Surrogate-model predictions

formula	functional	remark	result
Cu(111)/RbTmO₂(0001) interface	surrogate r2SCAN+rVV10	this method failed a lab check: work of separation	interface separation energy 0.42 J/m2
P-1 CaGe2O5(10-1) on I4/mmm Rb2HgO2(110)	surrogate r2SCAN+rVV10	-	interface separation energy 0.83 J/m2
Dy(101̄1)/Ta₂Se(001) interface	surrogate r2SCAN+rVV10	-	interface separation energy 1.64 J/m2
Nb₃Au(110)/PaIr₃(110) interface	surrogate r2SCAN+rVV10	-	interface separation energy 5.98 J/m2
Pt₂Si₃(101̄0)/Ti(101̄1) interface	surrogate r2SCAN+rVV10	-	interface separation energy 3.98 J/m2
Cu₃Al(100)/Pt₂Te₃(0001) interface	surrogate r2SCAN+rVV10	-	interface separation energy 1.13 J/m2
PtGe(011)/Dy₂O₃(110) interface	surrogate r2SCAN+rVV10	this method failed a lab check: work of separation	interface separation energy 1.26 J/m2
LaNi₂(110)/Pt₂B(0001) interface	surrogate r2SCAN+rVV10	-	interface separation energy 3.82 J/m2
Ag₂F(011̄1)/Ta₆S(001) interface	surrogate r2SCAN+rVV10	-	interface separation energy 3.4 J/m2
BaPd(010)/TaN(101̄0) (P6̄m2) interface	surrogate r2SCAN+rVV10	-	interface separation energy 1.54 J/m2
SrHg(100)/Ca₂Sn(001) interface	surrogate r2SCAN+rVV10	this method failed a lab check: work of separation	interface separation energy 1.22 J/m2
ZrMo₂(110)/Ti₆Ge₅(010) interface	surrogate r2SCAN+rVV10	-	interface separation energy 4.65 J/m2
I4/mmm Cs2HgO2(001) on Pm-3m SrTiO3(100)	surrogate r2SCAN+rVV10	-	interface separation energy 0.39 J/m2
Ta₂Te₃(201̄)/Cr₃C(010) interface	surrogate r2SCAN+rVV10	-	interface separation energy 2.08 J/m2
DyH₂(110)/YB₂(101̄0) interface	surrogate r2SCAN+rVV10	-	interface separation energy 2.86 J/m2
Cmcm TiSi2(010) on Fm-3m Pb(100)	surrogate r2SCAN+rVV10	-	interface separation energy 1.64 J/m2
TmAu(110)/LaNi₂(100) interface	surrogate r2SCAN+rVV10	-	interface separation energy 2.46 J/m2
MnSb(101̄1)/SrWO₄(101) interface	surrogate r2SCAN+rVV10	this method failed a lab check: work of separation	interface separation energy 0.66 J/m2
Yb(100)/Nd(0001) interface	surrogate r2SCAN+rVV10	-	interface separation energy 1.49 J/m2
Ce(111)/rutile-structured SiO₂(100) interface	surrogate r2SCAN+rVV10	this method failed a lab check: a work of adhesion's change between two substrates	work of interfacial separation per unit area 1.28 J/m2
AlWO₄(201̄)/CsCl(110) interface	surrogate r2SCAN+rVV10	-	interface separation energy 0.34 J/m2
CoCr₂O₄(110)/CsBr(110) interface	surrogate r2SCAN+rVV10	-	interface separation energy 0.53 J/m2
Nb₄AlC₃(0001)/BaO(100) interface	surrogate r2SCAN+rVV10	this method failed a lab check: work of separation	interface separation energy 1.07 J/m2
HgCdO₂(010)/OsAl₂(001) interface	surrogate r2SCAN+rVV10	-	interface separation energy 2.63 J/m2
Pt(111) on Ta-ended Ta2N(0001) (ε-Fe2N structure)	surrogate r2SCAN+rVV10	this method has passed no lab check, and failed one on pairs that react	work of interfacial separation per unit area 6.47 J/m2
PrCd(111)/TaRu(101) interface	surrogate r2SCAN+rVV10	-	interface separation energy 2.84 J/m2
ScS(100)/BiS₂(101̄) interface	surrogate r2SCAN+rVV10	this method failed a lab check: work of separation	interface separation energy 1.02 J/m2
V₃Si(100)/HfSi(210) interface	surrogate r2SCAN+rVV10	-	interface separation energy 3.27 J/m2
Ba₃SiO₅(001)/MgS(100) interface	surrogate r2SCAN+rVV10	-	interface separation energy 0.72 J/m2
AgLaOS(102)/InP(110) interface	surrogate r2SCAN+rVV10	-	interface separation energy 0.79 J/m2
Hf₂S(101̄0)/TiW(100) [bcc (100)] interface	surrogate r2SCAN+rVV10	-	interface separation energy 2.81 J/m2
Pt₃Sn(111)/VC(110) interface	surrogate r2SCAN+rVV10	this method has passed no lab check, and failed one on pairs that react	work of interfacial separation per unit area 3.69 J/m2